Estimates, from a fitted model

# ML-estimated Young's modulus [gigapascals]; ML-estimated shear modulus μ [gigapascals]; ML-estimated Vickers hardness H_V [GPa]; ML-estimated polycrystalline bulk modulus [gigapascals]
Ba₂YYb₂O₆I 114 44 6.3 80
Ge₂Rh (space group Fddd) 162 63 6.2 150
Ir0.85Sn0.15O2 252 90 16.9 290
MgMn₂Ti 141 57 4.57 90
Ta3Ge0.7Si0.3 256 100 11.8 210
Ti₀.₄₇Ta₀.₅₃C 530 220 29.5 300
Al3Co2 224 90 10.2 150
Cu₂Ga₀.₀₁Ge₀.₉₉S₃ 80 31 3.45 76
Ni₀.₁Co₀.₉ 217 80 2.28 180
ytterbium digermanide 95 37 2.67 69
Ca₀.₅Er₀.₅Zn₁₁ 130 50 4.19 80
TbSiBO₅ 209 80 10.7 160
ReFe 389 150 8.1 290
Sm2BaFe2O7 183 72 7.3 150
Ca₀.₅Y₀.₅ 35.2 14 0.50 28
K5AgSi2Se7 23.5 9 1.18 20
Sn₀.₇₅In₀.₂₅ 35.6 13 0.470 47
Na0.95K0.05IO4 33.9 14 0.99 25
Tm0.04Sm0.96 49.9 20 0.59 38
Yb₂SrGe₃O₁₀ 142 52 8.8 120
Sc₁.₉₅Ga₀.₀₅O₃ 229 90 11.9 190
Mo0.94Re0.06 335 130 3.17 270
TaV2SbO8 141 57 6.3 100
TiY4SiN4 250 100 11.9 150
Al0.8Co6.004Fe0.316W0.88 275 110 4.81 220
CrFe₂B₄ (space group Immm) 392 160 15.6 240
PGa0.94Ge0.06 131 53 9.1 90
InPr₃C 101 41 3.54 66
Ga₆Sr₃SiSb₆O₂₃ 66 24 4.52 58
Hf₀.₅₁Zr₀.₄₉Fe₂ (space group Fd3̄m) 202 80 9.0 160
WNi (space group Fm3̄m) 316 120 6.4 270
ZrPRh 264 100 7.9 200